{"formula": "GaAs/InAs0.1875P0.625Sb0.1875 heterostructure on GaSb(001)", "xc": "ML-HSE06 with spin–orbit coupling", "remark": "this method failed a lab check", "conduction band offset (second layer relative to the first layer) [eV]": 0.1}
{"formula": "Mg2 S1 Se4 Te1 Zn4", "sg": "I-4m2, No. 119", "xc": "ML-r2SCAN+rVV10", "effective mass of holes [m_0]": 0.8}
{"formula": "Cl2 Cs3 Fr3 O10", "sg": "C2/c, No. 15", "xc": "ML-r2SCANh", "static relative permittivity": 8}
{"formula": "Li1 Np3 O12 Rb2", "sg": "R-3m, No. 166", "case": "neutral vacant lithium site, Li-rich growth conditions", "xc": "ML-r²SCAN", "formation energy E_f [eV]": 5.3}
{"formula": "Y4PdSe2S", "sg": "P2/m", "xc": "ML-r²SCAN", "plasma energy ħω_p [eV]": 2.9}
{"formula": "H-terminated diamond(001) contacted by ScNi2", "xc": "ML-r²SCAN", "interfacial energy γ [J/m2]": 2.0}
{"formula": "(112) C1 Ni1 O4 surface", "sg": "I4_1/a, No. 88", "case": "from the bulk band edges", "xc": "ML-r2SCAN+U", "ionization potential (IP) [eV]": 7.8}
{"formula": "Sr2GdWO6", "sg": "C2/m", "xc": "ML-HSE", "estimated energy band gap [eV]": 1.2}
{"formula": "InC4N4H10", "sg": "P2_1, No. 4", "xc": "ML-r²SCAN", "ε_∞": 2.7}
{"formula": "Mg1 O12 Rb2 Si5", "sg": "P2/c, No. 13", "xc": "ML-r²SCAN", "effective mass of holes [m_0]": 7}
{"formula": "C14H6AgN7O3", "sg": "Cm", "xc": "ML-r2SCAN+rVV10", "m_e* [m_0]": 5}
{"formula": "CsP5PdW2Au", "sg": "R-3m", "case": "(0001) surface", "xc": "ML-r2SCAN+rVV10", "work function [eV]": 1.9}
{"formula": "Ca2AuAs", "sg": "Amm2", "case": "(100) surface", "xc": "ML-BEEF-vdW, on RPBE's structures", "ΔE_ads of O* (DFT, BEEF-vdW) [eV]": -0.9}
{"formula": "a-Te0.44Zn0.37Si0.19O1.63", "xc": "ML-r2SCAN+rVV10", "remark": "a learned potential made the glass", "formation energy E_f [eV atom⁻¹]": -1.7}
{"formula": "CaY2Ag3SnGe4", "sg": "P3m1", "xc": "ML-r²SCAN", "formation energy per atom [eV atom⁻¹]": -0.5}
{"formula": "(11-20) Cu2 Ge1 Hf1 surface", "sg": "P6_3/mmc, No. 194", "xc": "ML-r²SCAN", "work function [eV]": 4.7}